To the reader: each result here is what a machine-learned model estimates the named functional would give, not a calculation or measurement. Some random noise has been added.

For the nearest-neighbour pair of one manganese atom adsorbed on the sheet and an adsorbed aluminum atom in monolayer WSe2, the pair binding energy (neutral charge states, negative if unbound) at the ML-HSE06 level of theory is about 2.5 eV.
For boron at a site normally held by Si at the junction of LuSi and SiGe(100) (remark: an idealized interface), we find the ML-r2SCAN interface segregation energy (referenced to the dopant inside the semiconductor, negative if the best interface site attracts it) to be about -0.94 eV.
Note that the ML-r2SCAN impurity-modified work of separation for the In(101)/La-terminated La2SiO5(010) interface after the addition of an amount of oxygen equivalent to 0.58 ML (remark: not checked against measurements) is 1.0 J m⁻².
As for the indium-on-Ge substitution at an interface site in the Mo3Si/Ge(100) stack (remark: an idealized interface), the segregation energy (dopant energy at the best interface site minus that inside the semiconductor) with ML-r2SCAN comes out at -0.6 eV.
In this work, the E_bind (neutral pair from neutral constituents, energy cost of separating the pair) for the complex formed by a titanium substitutional and interstitial titanium in silicon at the ML-HSE06 level is about 1.7 eV.
ML-r2SCAN puts the segregation energy (dopant energy at the best interface site minus that inside the semiconductor) for an extra zirconium atom between lattice sites at the interface between amorphous Y2O3 and Si(100) (remark: an idealized interface; a learned potential made the glass) at -2.2 eV.
For the PdSi/Si(110) interface with tellurium occupying one Si site (remark: an idealized interface), the interfacial segregation energy expected from ML-r2SCAN is -1.9 eV.
